{"compound": "single-layer SnS in contact with NiTe2", "method": "ML-r2SCAN+rVV10", "unrelaxed work of separation W_sep [J m⁻²]": 0.40}
{"compound": "single-layer BiOBr in contact with IrO2(110)", "method": "ML-r2SCAN+rVV10", "unrelaxed work of separation W_sep [J m⁻²]": 0.74}
{"compound": "monolayer SnO on 1T-TaSe2", "method": "ML-r2SCAN+rVV10", "unrelaxed work of separation W_sep [J m⁻²]": 0.24}
{"compound": "single-layer MoSSe (S side down) in contact with Pb(111)", "method": "ML-r2SCAN+rVV10", "unrelaxed work of separation W_sep [J m⁻²]": 0.46}